Rough figures, taken from calculations and perturbed at random

hexagonal La2O3 [P-3m1], Sr on La's site next to a vacancy of O by approximate HSE06 → charge-conserving binding energy for Sr_La(-1) + v_O(+1) → Sr_La–v_O(0) 0.17 eV